We used a machine-learned model to estimate what the named method would give for every value below; these are not calculations or measurements. Some random noise has been added.

In the ML-DFT-r2SCAN description of interstitial Cl at the plane of contact between a-Sc0.8Y0.2O1.5 and Si(100) (remark: an idealized interface; a learned potential made the glass), the segregation energy per atom (most stable interface position minus a position inside the semiconductor) is -5.6 eV.
The short answer is that the ML-DFT-r2SCAN solute segregation energy (energy with the dopant at its preferred interface site less that with it in the semiconductor) for Na at an interstitial site sitting between the a-ZrO1.71N0.19 film and the SiGe3(001) surface (remark: an idealized interface; a learned potential made the glass) is -2.5 eV.
According to ML-DFT-r2SCAN, the solute segregation energy (energy with the dopant at its preferred interface site less that with it in the semiconductor) for an interstitial Pd atom at the junction of Rh2Ge and SiGe(100) (remark: an idealized interface) equals -2.0 eV.
The segregation energy (final minus initial energy as the dopant leaves the semiconductor interior for the best interface site) for a single Li interstitial at the HfZn2/Si(100) interface (remark: an idealized interface), according to ML-DFT-r2SCAN, is about -0.5 eV.
System: substitutional Mg on the Si site at the SiGe(100) face beneath a layer of TiPdGe (relaxed from COD 8102974) (remark: an idealized interface); functional: ML-DFT-r2SCAN; interface segregation energy (lowest-energy interface site minus semiconductor bulk site): about -1.7 eV.
The ML-DFT-r2SCAN value of the energy of segregation (dopant at the optimal interface site minus dopant in the semiconductor) for N on a host lattice site at the plane of contact between Sc5Sn3 and Si(100) (remark: an idealized interface) is -3.0 eV.
ML-DFT-r2SCAN | C on the Ge sublattice at the interface between Ti2Ga3 (relaxed from COD 1522704) and Ge(111) (remark: an idealized interface) | interface segregation energy (lowest-energy interface site minus semiconductor bulk site) | about -1.12 eV
In the case of VH2 on Si(100) with Te occupying one Si site at the interface (remark: an idealized interface), the segregation energy (negative when the best interface site is more stable than a site inside the semiconductor) from ML-DFT-r2SCAN is -1.7 eV.
System: the Ta interstitial located at the Si(100)/Ta2AlC (MAX phase) boundary (remark: an idealized interface); functional: ML-DFT-r2SCAN; segregation energy (negative when the best interface site is more stable than a site inside the semiconductor): -2.2 eV.
Q: What is the ML-DFT-r2SCAN interfacial dopant segregation energy for interstitial Sc at an interface site in the PdSn/Si(111) stack (remark: an idealized interface)? A: -2.1 eV.
The segregation energy per atom (most stable interface position minus a position inside the semiconductor) obtained with ML-DFT-r2SCAN for one Ni atom in an interstitial position at an interface site in the ScIn3 (relaxed from COD 1539387)/Si(100) stack (remark: an idealized interface) is about -1.42 eV.
[ML-DFT-r2SCAN] The segregation energy (best interface site versus semiconductor bulk, negative values favour pile-up) for one Al atom in an interstitial position at the interface between Be and Si(110) (remark: an idealized interface) is -2.2 eV.
For one Co atom in an interstitial position at the a-Y0.6B0.4O1.5/Si(100) interface (remark: an idealized interface; a learned potential made the glass), the best-site segregation energy (interface minus semiconductor interior) expected from ML-DFT-r2SCAN is 0.0 eV.
The interfacial dopant segregation energy obtained with ML-DFT-r2SCAN for Bi substituting for Si in the interfacial region of a-Zr0.9Y0.1O1.95/Si(100) (remark: an idealized interface; a learned potential made the glass) is -0.6 eV.
We consider an extra W atom between lattice sites at the Si(110) face beneath a layer of Be5Au (relaxed from COD 1510596) (remark: an idealized interface), for which the ML-DFT-r2SCAN interface segregation energy (lowest-energy interface site minus semiconductor bulk site) is -2.1 eV.
